Estimates for ideal, clean interfaces

Compound & Method & Remark & Work of separation [J/m²] \\
\hline
AuSn$_4$(010) on a ThRh$_3$(100) substrate & surrogate r2SCAN+rVV10 & - & 3.9 \\
P4/mmm FePt(101) on P6/mmm LaZn5(0001) & surrogate r2SCAN+rVV10 & - & 3.6 \\
P-43n Ag3PO4(110) on F-43m InP(110) & surrogate r2SCAN+rVV10 & - & 1.2 \\
TiSi$_2$(021) [Cmcm] on a HoAs(100) substrate & surrogate r2SCAN+rVV10 & - & 1.3 \\
Pm-3m LaPb3(100) on P63/m Nb3Te4(10-10) & surrogate r2SCAN+rVV10 & - & 1.2 \\
RuAl(110) deposited on Zr-terminated Zr$_2$SnC(0001) (211 MAX structure) & surrogate r2SCAN+rVV10 & this method has passed no lab check, and failed one on pairs that react & 4.5 \\
R-3c GaF3(0001) on P4/nmm LaCuOSe(101) & surrogate r2SCAN+rVV10 & - & 1.3 \\
Pd(111) deposited on TiAl-terminated Ti$_3$AlN(111) (antiperovskite structure) & surrogate r2SCAN+rVV10 & this method has passed no lab check, and failed one on pairs that react & 5.3 \\